Neural-network predictions for known or invented materials.

crystal  symmetry  system  functional  remark  result
orthorhombic Ti<sub>6</sub>TaIr<sub>5</sub>  Immm  -  ML-r2SCAN  -  plasma frequency 3.6 eV
amorphous CoPN (atomic ratio Co:P:N = 22:11:67)  -  -  ML-r2SCAN  a learned potential made the glass  density 4.4 g/cm³
palladium  -  dilute Zr impurity  ML-r2SCAN  -  heat of solution from its element -3.7 eV
BiGaO<sub>3</sub>/La<sub>0.5</sub>Y<sub>0.5</sub>Al<sub>0.5</sub>Lu<sub>0.5</sub>O<sub>3</sub> on a (001) PbSnO<sub>3</sub> substrate  -  -  an ML model of a dielectric-dependent hybrid+SOC  this method failed a lab check  electron barrier from the first layer into the second 3.0 eV
R-3m Al4C3(0001) on Fm-3m Pb(111)  -  -  ML-r²SCAN+rVV10  this method failed a lab check  work of separation 0.7 J/m²
Mg2Cu on BeTe(110)  -  -  ML-r²SCAN with HSE06 band edges  this method failed a lab check  electron barrier 1.5 eV
amorphous B<sub>18.2</sub>Ti<sub>10.6</sub>Al<sub>9.1</sub>O<sub>62.1</sub>  -  -  ML-r2SCAN  a learned potential made the glass  static dielectric constant 9
4H-SiC channel with an a-Nb<sub>0.7</sub>Zr<sub>0.3</sub>O<sub>2.35</sub> dielectric  -  -  ML-r²SCAN with hybrid band edges  a learned potential made the glass; this method failed a lab check  electron barrier -0.2 eV
amorphous Zr45Hf33Sr22 oxynitride with 55% N  -  -  ML-r²SCAN with HSE06's shift  a learned potential made the glass; this method failed a lab check  estimated Tauc gap 3.0 eV
LaScO<sub>3</sub>/LaGaO<sub>3</sub> on a (001) SrTiO<sub>3</sub> substrate  -  -  an ML model of a dielectric-dependent hybrid+SOC  this method failed a lab check  hole barrier from the first layer into the second 0.1 eV
W(110) on top of C(001) (diamond structure)  -  -  ML-r²SCAN+rVV10  this method failed a lab check  work of separation 4.6 J/m²
interface between TaZr and a-ZrO<sub>2</sub>, with 7 O/nm² at the interface  -  -  ML-r2SCAN  a learned potential made the glass  unrelaxed work of separation 3.1 J/m²
monoclinic Ba<sub>2</sub>NbN<sub>3</sub>  C2/c  -  ML-HSE06+D3  -  estimated band gap 3.0 eV
Cl impurity in Au at T = 600 K  -  -  ML-r2SCAN  -  free energy of segregation to grain boundaries -0.5 eV
monoclinic Cu<sub>2</sub>CdGeTe<sub>2</sub>Se<sub>2</sub>  C2  (10-1) surface plane  ML-r2SCAN  -  ionization energy 5.1 eV
ML GeS on an Y(0001) electrode  -  -  ML-r²SCAN+rVV10  -  unrelaxed work of separation 4.8 J/m²
tetragonal Ga<sub>2</sub>SbAs  I-42d  substitutional Tb impurity at the Ga site (TbGa), in the growth that favours it most  ML-r²SCAN+rVV10 with HSE06 band edges  further charges may be stable  formation energy with Fermi level in mid gap 2.4 eV
amorphous Ti8In6Te52Se34  -  -  ML-r²SCAN with HSE06's shift  a learned potential made the glass; this method failed a lab check  estimated Tauc gap 0.8 eV
Cmcm ScGe(111) on I-4 Cu2ZnSnS4(100)  -  -  ML-r²SCAN+rVV10 with HSE06 band edges  this method failed a lab check  electron barrier 0.4 eV
In<sub>0.75</sub>Al<sub>0.25</sub>As<sub>0.5625</sub>P<sub>0.4375</sub>/Al<sub>0.625</sub>Ga<sub>0.375</sub>As<sub>0.75</sub>Sb<sub>0.25</sub> on a (110) InP substrate  -  -  ML-HSE06+SOC  this method failed a lab check  hole barrier from the first layer into the second -0.3 eV
amorphous As37Ga8Si3Ge42Te10  -  -  ML-r²SCAN+D3  a learned potential made the glass  estimated gap without tail states 1.3 eV
monoclinic Ni<sub>4</sub>Ge<sub>3</sub>B<sub>2</sub>C<sub>8</sub>O<sub>29</sub>  C2  (001) surface plane  ML-r2SCAN  -  surface energy 0.7 J/m2
orthorhombic NpU<sub>2</sub>Cr<sub>3</sub>O<sub>12</sub>  Pbcn  -  ML-r2SCAN  -  mean lattice thermal conductivity with one isotope of each element at 300 K by the Boltzmann equation in r2SCAN 9 W/(m K)
amorphous NaSeS (atomic ratio Na:Se:S = 29:34:37)  -  -  ML-r²SCAN+rVV10  a learned potential made the glass  Young's modulus 18 GPa
Cu8Mg  I4/mmm  (301) surface  ML-r2SCAN  -  adsorption energy of NH3 by r2SCAN -0.8 eV
orthorhombic Sc<sub>2</sub>TaV<sub>2</sub>B<sub>6</sub>  Cmmm  -  ML-r2SCAN  -  bulk modulus 217 GPa
rhombohedral Zr<sub>6</sub>Al<sub>7</sub>  R-3m  -  ML-r2SCAN  -  estimated band gap 0.0 eV
Au(111) on top of Ga-terminated Ti<sub>2</sub>GaC(0001) (211 MAX structure)  -  -  ML-r²SCAN+rVV10  this method failed a lab check  work of separation 2.5 J/m²
tetragonal Cs<sub>2</sub>Sc<sub>2</sub>HfS<sub>6</sub>  P4/n  at 300 K  ML-r²SCAN+rVV10  -  isotopically pure lattice thermal conductivity 1.8 W/(m K)
Pt(111) on top of CoSi<sub>2</sub>(111) (fluorite structure)  -  -  ML-r²SCAN+rVV10  this method failed a lab check  work of separation 4.2 J/m²
BiY8S4  I4/m  (110) surface  ML-r²SCAN+rVV10  -  work function 3.0 eV
elemental silver  -  dilute La impurity  ML-r2SCAN  -  heat of solution from its element 0.0 eV